Surrogate-model predictions for real and hypothetical materials:

Within ML-r2SCAN, cubic AgMg$_{4}$O$_{12}$Zr$_{3}$ (Im$\bar{3}$m, No. 229) is found to have a reflectance at 633 nm of 11.4 %.
orthorhombic BiSn$_{3}$Zr$_{12}$ (Pmmm, No. 47) was studied in ML-r2SCAN, where its avg. Im ε$_{inter}$ for λ from 800 to 2500 nm equals 41.6.
orthorhombic AlCoCu (Cmmm, No. 65) was studied in ML-r2SCAN, where its max. atomic-sphere spin moment m$_{s}$ equals 1.11 μ_B.
hexagonal Ca$_{3}$O$_{3}$S$_{4}$V$_{2}$ (P6$_{3}$, No. 173) was studied in ML-HSE06, where its predicted minimum direct band gap equals 1.70 eV.
Within ML-r2SCAN, monoclinic LaPdSiSn (Pm, No. 6) is found to have an interband ε$_{2}$ at 1 eV of 20.7.
Nb3Pt (Pnma) was studied in ML-r2SCAN, where its mass-specific isochoric heat capacity at 298 K equals 0.201 J/(g K).
Mg2PtIn3 (Cmce) was studied in ML-r2SCAN, where its average sound velocity equals 2.02 km/s.
Within ML-r2SCAN, tetragonal O$_{10}$Rb$_{4}$Ru$_{3}$ (I4/mmm, No. 139) is found to have a DOS at E$_{F}$ of 0.317 per eV per atom.
orthorhombic Cu$_{9}$Ni$_{4}$Pd$_{3}$Rh$_{9}$Sr$_{3}$ (Immm, No. 71) was studied in ML-r2SCAN, where its avg. Im ε$_{inter}$ for λ from 800 to 2500 nm equals 51.5.
tetragonal CdLi$_{2}$MgP$_{2}$ (I$\bar{4}$2d, No. 122) was studied in ML-r2SCAN, where its reflectivity below the band gap equals 0.223.
Within ML-r²SCAN+rVV10, Sc₂NaSi (Cmcm) is found to have an interband ε$_{2}$ at 1.25 eV of 16.8.
Al8P (I4/mmm) was studied in ML-r2SCAN (remark: probably metallic, and in good metals electrons carry most of the heat), where its κ$_{L}$,min equals 1.22 W m-1 K-1.